Estimates, from a fitted model

# ML-estimated rigidity modulus [GPa]; ML-estimated Young's modulus [GPa]; ML-estimated polycrystalline bulk modulus [GPa]; ML-estimated formation enthalpy [eV/atom]
HgSn2: 10.7, 31.9, 45.5, -0.02
GaGe2: 33.1, 84, 58, -0.02
Sr8C4I9N7: 11.7, 29.8, 29.6, -1.29
Mg2Si0.49Sn0.5Bi0.0096Sb0.0004: 39.7, 89, 48.0, -0.25
SmV(CO3)2: 42.1, 111, 113, -2.34
Fe2.925Ca0.081Mg0.069Al1.9V0.2Si2.8O12: 94, 236, 178, -2.74
Ti3Si0.79Ge0.21C2: 138, 329, 180, -0.90
Ca2ZrSnO6 (P21/c): 88, 218, 157, -3.14
AgYbF4 (I41/a): 25.9, 70, 82, -3.17
Zr1.8Co2Sn1.2: 75, 196, 142, -0.54
Mg1.5Cd1.5Sb2: 15.7, 41.1, 41.4, -0.30
CoSbIr2: 77, 205, 220, -0.12
Mo2Ga: 105, 270, 218, -0.12
Na4O6: 19.0, 49.4, 36.0, -1.07
NaNbMoO6: 35.7, 91, 73, -2.38
Y2Ir3: 57, 159, 171, -0.68
C2GeZr3: 116, 282, 177, -1.02
ZnTiPt2Sb2: 46.2, 123, 124, -0.71
NaFe2Br5: 8.3, 21.6, 18.3, -1.05
RbYGe2O6: 39.1, 100, 71, -2.55
Ca2.99Ni0.01Fe1.95Al0.05Si3O12: 89, 221, 156, -2.99
YSn: 41.8, 106, 69, -0.87
Fe0.73Mn0.27Pt: 88, 227, 202, -0.32
Ho0.0268Ir0.6432Se2: 51, 124, 93, -0.43
LaMoC2: 79, 202, 154, -0.34
LaGa0.54Ni4.46: 55, 152, 129, -0.33
Li0.03Cs0.97BaF3 (Pm-3m): 17.2, 44.2, 37.9, -3.66
ScCr2: 48.7, 125, 129, 0.01
Sb2Pd3: 25.9, 76, 120, -0.52
Pb0.99Sr0.01F2: 23.1, 60, 62, -2.37
In2CoO4: 60, 163, 177, -1.75
Sn0.25Si0.75C1.017B0.015: 149, 347, 191, -0.06